Estimated by a model fitted to DFT

ML-estimated HSE06 run on HfO2 (space group Pca21), S on O's site next to interstitial F (remark: shallow levels aren't counted) finished: transition level above valence band (+1/-1) = 2.52 eV
surrogate HSE06 run on β-gallia, scandium-chlorine pair (ScGa–ClO) finished: binding energy (positive if they attract) (Cl_O(+1) + Sc_Ga(0) → Cl_O–Sc_Ga(+1)) = -0.13 eV